## AsGa$_{3}$In$_{4}$Sb$_{6}$Si$_{3}$ in #14, As-on-In antisite defect (AsIn)
ML-DD-RSH-CAM results
remark: further charges may be stable
(1+/0) thermodynamic transition level above the valence band edge: 0.34 eV

## Eu2O3 in C2/m, Be on Eu's site
ML-PBE0 results
remark: further charges may be stable
(1+/0) thermodynamic transition level above the valence band edge: 1.24 eV